# Machine-learning estimates for possibly hypothetical materials (not first-principles results)

Compound & Space group & Method & Result \\
\hline
Fe2HgSnSe4 & I-42m & ML-r²SCAN & αV/3 at room temperature 6.8 ppm/°C \\
Ca4As2O & I4/mmm & ML-r²SCAN & αV/3 at room temperature 15.6 ppm/°C \\
LaRh3B & Pm-3m & ML-r²SCAN & αV/3 at room temperature 9.1 ppm/°C \\
BeGa2Se4 & Pnma & ML-r²SCAN, quasi-harmonic to first order & mean linear thermal expansion coefficient at room temperature from r2SCAN 9.4 ppm/°C \\
MgCd3In4Te8 & Pc & ML-r²SCAN+rVV10 & αV/3 at room temperature 6.1 ppm/°C \\
Hf3MoO9 & P3m1 & ML-r²SCAN & αV/3 at room temperature 6.0 ppm/°C \\
C12H20Ge2O2 & P2_1/c & ML-r²SCAN & αV/3 at room temperature 25.9 ppm/°C \\
HfTe2 & P-3m1 & ML-r²SCAN+rVV10 & αV/3 at room temperature 14.6 ppm/°C \\